crystal & space group & case & theory & remark & result \\
\hline
Ir$_{8}$Rh$_{7}$Zr (1 1 1) & I4/mmm, tetragonal & - & ML-DFT (r2SCAN) & - & work function 4.87 eV \\
C$_{18}$H$_{19}$N & C2, monoclinic & temperature: 300 & ML-DFT (r2SCAN) & - & mean lattice thermal conductivity with one isotope of each element at 300 K by the Boltzmann equation in r2SCAN 1.35 W/(m K) \\
31.7Lu$_{2}$O$_{3}$-21.7La$_{2}$O$_{3}$-33.3SiO$_{2}$-13.3Ta$_{2}$O$_{5}$ glass (mol%) & - & - & ML-r2SCAN with HSE06's shift & a learned potential made the glass; this method failed a lab check & estimated Tauc gap 5.31 eV \\
Cu$_{2}$CdSiTe$_{2}$Se$_{2}$ & P$\bar{1}$, triclinic & copper-site tin, at the defect's most favorable μ limit & ML-r2SCAN with HSE06 band edges & further charges may be stable & formation energy with Fermi level in mid gap 1.87 eV \\
BaTiO$_{3}$ (110) (P4mm) on top of MoSe$_{2}$ (0001) (P6$_{3}$/mmc) & - & - & ML-r2SCAN+rVV10 with HSE06 band edges & - & valence offset (film less substrate) -1.73 eV \\
Y10CoAl3 & P63/mmc & - & ML-DFT (r2SCAN) & - & estimated band gap 0.00 eV \\
Pr$_{3}$Ta$_{2}$N$_{6}$ & I4/mmm, tetragonal & - & ML-DFT (r2SCAN) & - & plasma frequency 2.86 eV \\
As$_{28}$Sb$_{16}$Si$_{12}$Se$_{44}$ glass & - & - & an ML model of a learned potential & - & density 4.28 g/cm³ \\
La4GaSe2S & P2/m & - & ML-r2SCAN+rVV10 & - & estimated band gap 0.00 eV \\
85.9HfO$_{2}$-8.7P$_{2}$O$_{5}$-5.4CaO glass (mol%) & - & - & ML-r2SCAN with HSE06's shift & a learned potential made the glass; this method failed a lab check & estimated Tauc gap 5.68 eV \\
CaEu$_{4}$C$_{3}$As$_{2}$ & Pnma, orthorhombic & - & ML-DFT (r2SCAN) & - & formation energy -0.78 eV/atom \\
Ba3GaN3 & R-3c & (01-12) surface & ML-DFT (r2SCAN) & - & surface energy 0.49 J/m2 \\
C$_{16}$H$_{13}$FO$_{2}$S & P$\bar{1}$, triclinic & - & ML-r2SCAN+rVV10 & - & electron effective mass 7.2 m_e \\
GdSeO$_{4}$ & C2/c, monoclinic & - & ML-hybrid DFT (HSE06) & - & electronic permittivity 3.63 \\
SrCuAs & P6$_{3}$/mmc, hexagonal & native strontium interstitial & ML-r2SCAN with HSE06 band edges & further charges may be stable & transition level above valence band (+1/0) 0.49 eV \\
NiAgRuF$_{6}$ & P4$_{2}$nm, tetragonal & - & ML-DFT (r2SCAN) & - & estimated band gap 0.62 eV \\
CdO (100) (Fm$\bar{3}$m)/La$_{2}$O$_{3}$ (0001) (P$\bar{3}$m1) interface & - & - & ML-r2SCAN+rVV10 & this method failed a lab check & work of separation 1.02 J/m² \\
amorphous Si40Ge37Sr23 oxide & - & - & ML-r2SCAN with HSE06's shift & a learned potential made the glass; this method failed a lab check & estimated Tauc gap 5.19 eV \\
Pd$_{5}$Pb$_{3}$ & Pmma, orthorhombic & - & ML-DFT (r2SCAN) & - & estimated band gap 0.00 eV \\
a-Ho$_{0.9}$Ti$_{0.1}$O$_{0.94}$N$_{0.4}$/4H-SiC interface & - & - & ML-r2SCAN with hybrid band edges & a learned potential made the glass; this method failed a lab check; 4f levels left out & electron barrier -0.23 eV \\
bilayer SrHCl & - & - & ML-r2SCAN+rVV10 & this method failed a lab check & work of separation 0.374 J/m² \\
SnTi3O8 & P3221 & - & ML-hybrid DFT (HSE06) & - & estimated band gap 4.92 eV \\
Th6NbIrCl20 & I4/mcm & - & ML-r2SCAN+rVV10 & - & hole mass 5.0 m_e \\
Cu host with Cd solute at T = 850 K & - & - & ML-DFT (r2SCAN) & - & free energy of segregation to grain boundaries -0.49 eV \\